Predictions of a model fitted to DFT for real and hypothetical materials (not simulated directly).

ML-DFT (r2SCAN) run on tetragonal W-Pt-Au compound WPt₆Au (P4/mmm) finished: intensity reflection coefficient at 450 nm = 67.1 %
ML-DFT (r2SCAN) run on Sc4Ge2Si (Cmce) finished: intensity reflection coefficient at 450 nm = 44.5 %
ML-DFT (r2SCAN) run on orthorhombic SrNbGaGe (strontium niobium gallium germanide) (Amm2) finished: intensity reflection coefficient at 450 nm = 44.8 %
ML-DFT (r2SCAN) run on cubic Ga-Au-Bi compound GaAuBi (F4̄3m) finished: intensity reflection coefficient at 450 nm = 68.9 %
ML-DFT (r2SCAN) run on hexagonal Ca-La-Y-Co compound CaLa₂Y₄Co₄ (P6₃/mmc) finished: intensity reflection coefficient at 450 nm = 55.6 %
ML-DFT (r2SCAN) run on rhombohedral Cd-Bi compound Cd₅Bi (R32) finished: intensity reflection coefficient at 450 nm = 80.1 %
ML-DFT (r2SCAN) run on triclinic Ca-La-Al-Ir compound Ca₈La₁₆Al₆Ir₃ (P1) finished: intensity reflection coefficient at 450 nm = 52.3 %
ML-DFT (r2SCAN) run on orthorhombic Ir-Sn-Pd compound IrSn₂Pd₈ (Immm) finished: intensity reflection coefficient at 450 nm = 58.3 %
ML-DFT (r2SCAN) run on orthorhombic Pd-Pt-Zn compound Pd₃Pt₂Zn (Cmmm) finished: intensity reflection coefficient at 450 nm = 63.9 %
ML-r2SCAN+rVV10 run on monoclinic Sr-Bi-Pd-Au compound Sr₄Bi₃PdAu₄ (Cm) finished: intensity reflection coefficient at 450 nm = 46.4 %
ML-DFT (r2SCAN) run on tetragonal Fe-Pd-In compound Fe₂PdIn₃ (P4/mmm) finished: intensity reflection coefficient at 450 nm = 48.6 %
ML-DFT (r2SCAN) run on hexagonal Y-Ca-Ga compound YCa₂Ga₆ (P6/mmm) finished: intensity reflection coefficient at 450 nm = 41.1 %